Machine-learning estimates, not calculations

monoclinic HfO2 (space group P21/c), C on Hf's site next to Ta on Hf's site by ML-estimated HSE06 => binding energy (positive means attraction) for (C_Hf-Ta_Hf)¹⁺ formed from C_Hf⁰ + Ta_Hf¹⁺ 0.54 eV
wurtzite ZnO (space group P6₃mc), defect pair of a Ca-for-Zn substitution and interstitial Cl by estimated HSE06 => binding energy (positive means attraction) for (Ca_Zn-Clᵢ)¹⁺ formed from Ca_Zn⁰ + Clᵢ¹⁺ 0.22 eV
4H-SiC, defect pair of a Zr-for-Si substitution and interstitial Co by surrogate HSE06 (remark: shallow levels aren't counted) => (0/1+) charge transition level above the VBM 2.26 eV
bulk 2H-MoS₂ (space group P6₃/mmc), interstitial vanadium diffusion, triply positive by ML-estimated r2SCAN => migration barrier 1.23 eV
diamond-cubic Si (space group Fd3̄m), interstitial La diffusion, singly positive by estimated r2SCAN => migration barrier 1.41 eV
wurtzite AlN, defect pair of a Li-for-Al substitution and a N self-interstitial by ML-predicted HSE06 (remark: shallow levels aren't counted) => (1−/0) charge transition level above the VBM 1.96 eV
alpha-GaN, defect pair of a Mn-for-Ga substitution and interstitial Cr by ML-estimated HSE06 (remark: shallow levels aren't counted) => (0/1+) charge transition level above the VBM 2.08 eV
bixbyite In2O3 (space group Ia-3), C on In's site next to Mo on In's site by surrogate HSE06 => binding energy (positive means attraction) for (C_In-Mo_In)⁴⁺ formed from C_In¹⁺ + Mo_In³⁺ 0.21 eV
monoclinic ZrO₂, defect pair of a Mn-for-Zr substitution and a N-for-O substitution by estimated HSE06 => binding energy (positive means attraction) for (Mn_Zr-N_O)³⁺ formed from Mn_Zr⁰ + N_O³⁺ 1.74 eV
monoclinic Ga₂O₃, defect pair of a C-for-O substitution and a P-for-Ga substitution by surrogate HSE06 (remark: shallow levels aren't counted) => (1+/2+) charge transition level above the VBM 2.69 eV
theta-Al₂O₃, defect pair of a P-for-O substitution and interstitial C by ML-predicted HSE06 => binding energy (positive means attraction) for (P_O-Cᵢ)⁴⁺ formed from P_O²⁺ + Cᵢ²⁺ 0.43 eV